Rough figures, taken from calculations and perturbed at random.

Here the E_seg (relative to bulk In0.5Al0.5As) for an interfacial Si impurity occupying the Al, Ga or In site in the In0.5Al0.5As-on-In0.5Ga0.5As(001) heterostructure (1.44×10¹⁴ cm⁻²) is given by approximate r2SCAN as -0.27 eV.
The short answer is that the approximate HSE06 E_seg (relative to bulk AlAs) for the In-for-Al or In-for-Ga substitution at the heterointerface of AlAs on (001)-oriented GaAs (1.56×10¹⁴ cm⁻²) is about -0.05 eV.
Here the E_seg (relative to bulk InP) for the Te-for-As or Te-for-P substitution at the heterointerface of In0.5Ga0.5As on (001)-oriented InP (1.43×10¹⁴ cm⁻²) is given by approximate r2SCAN as about -0.10 eV.
For a system consisting of Mg replacing Ge or Si at the interface between Ge and the Si(111) substrate (1.95×10¹⁴ cm⁻²), the approximate HSE06 segregation energy from bulk Si is about -0.9 eV.
Using approximate r2SCAN, we find that the segregation energy from bulk Si for S in place of Ge or Si at the interface of Si0.5Ge0.5 on Si(001) (1.69×10¹⁴ per cm²) (remark: the alloy is an ordered stand-in) is about 0.0 eV.
Within approximate r2SCAN, the E_seg (relative to bulk In0.5Al0.5P) for Fe in place of Al, Ga or In at the interface of In0.5Al0.5P on In0.5Ga0.5P(001) (1.55×10¹⁴ per cm²) comes to -0.1 eV.
With the approximate r2SCAN functional, the E_seg (relative to bulk In0.25Ga0.75N) for the hydrogen interstitial at the interface between In0.25Ga0.75N and the GaN(0001) substrate (2.85×10¹⁴ cm⁻²) works out to about -0.09 eV.
The table lists the approximate HSE06 E_seg (relative to bulk In0.25Ga0.75N) for As replacing N at the interface between In0.25Ga0.75N and the GaN(0001) substrate (2.85×10¹⁴ cm⁻²) as about -0.10 eV.
The predicted E_seg (relative to bulk AlN) for the Sn-for-Al or Sn-for-Ga substitution at the heterointerface of AlN on (0001)-oriented GaN (2.85×10¹⁴ cm⁻²), using approximate r2SCAN, is about -0.25 eV.
Using approximate r2SCAN, we find that the E_seg (relative to bulk In0.25Ga0.75As) for Fe in place of Ga or In at the interface of In0.25Ga0.75As on GaAs(001) (1.56×10¹⁴ per cm²) is 0.0 eV.
For Na as an interstitial at the interface of Ge on Si(110) (1.59×10¹⁴ per cm²), approximate r2SCAN gives the segregation energy from bulk Ge as about 0.0 eV.
